NiNb2O6 in P321
functional: ML-r2SCAN+U shifted to the HSE06 gap
α_direct at λ = 589 nm: 0.0 per μm